Predictions of a model fitted to DFT for materials that may not exist (not calculations).

With ML-r²SCAN, we obtain for the (321) facet of Ta₂₄Ir₅Au₃ (space group Im-3, No. 204) a surface energy σ of 2.99 J/m².